To the reader: each result here is what a machine-learned model estimates the named functional would give, not a calculation or measurement. Some random noise has been added.

Density functional theory with surrogate HSE06 puts the binding energy (energy released when two neutral defects form a neutral pair) for the Y-on-Si substitution immediately neighbouring Sb occupying one Ge site in SiGe at about 2.14 eV.
The entry for a cluster of three Te and one Al substituted next to a vacancy in Ge (Fd-3m) (remark: all defects neutral) records the surrogate HSE06 overall binding energy as 7.4 eV.
The cumulative binding energy for a vacant site bordered by two Mg and two As in substitutional positions in Si (Fd-3m) (remark: all defects neutral), according to surrogate HSE06, is about 7.2 eV.
Based on surrogate HSE06, the binding energy (separated minus paired, all defects neutral) for a complex of H substituting for Ge and substitutional O on the Si site at nearest-neighbour separation in SiGe, ordered as zinc blende (the real alloy is random) is estimated at 2.49 eV.
For a single Li atom replacing Ge and substitutional Sr on the Ge site side by side in Ge (remark: all defects neutral), the binding energy expected from surrogate HSE06 is 2.7 eV.
With exchange and correlation described by surrogate HSE06, the interstitial binding energy (relative to the existing neutral cluster and a distant neutral interstitial, positive if bound) for the complex formed when an extra Cr atom between lattice sites joins the vacancy-centred Sn4V cluster in germanium is 1.94 eV.
Method: surrogate HSE06; property: interstitial trapping energy (energy before capture minus energy after, neutral charge states throughout); structure: the defect in silicon made by adding a single S interstitial to a vacancy with one Sn on neighbouring lattice sites; value: 4.5 eV.
The binding energy (separated minus paired, all defects neutral) obtained with surrogate HSE06 for the nearest-neighbour configuration of the As-on-Ge substitution and one Sn atom in place of a host Ge atom in Ge is 0.5 eV.
For B on the Si sublattice and In occupying one Si site in adjacent positions in the SiGe (F-43m) lattice (remark: all defects neutral), the pair binding energy expected from surrogate HSE06 is 0.4 eV.
Surrogate HSE06 puts the neutral-pair binding energy (positive when the pair is more stable than its separate neutral parts) for a vacant Ge site immediately neighbouring Ni on a host lattice site in germanium at 1.1 eV.
Surrogate HSE06 predicts the interstitial binding energy (relative to the existing neutral cluster and a distant neutral interstitial, positive if bound) for the H interstitial bound to a cluster of one Mg substituted next to a vacancy in Si to be 2.5 eV.
Note on germanium with the Cl_Ge substitutional defect sitting right next to interstitial vanadium: pair stabilization energy (energy saved by combining two neutral defects into a neutral complex) with surrogate HSE06 is 2.1 eV.
Entry for a defect pair in SiGe (F-43m) with Pd at a site normally held by Si next to an extra H atom between lattice sites (remark: all defects neutral): surrogate HSE06 binding energy = about 2.1 eV.
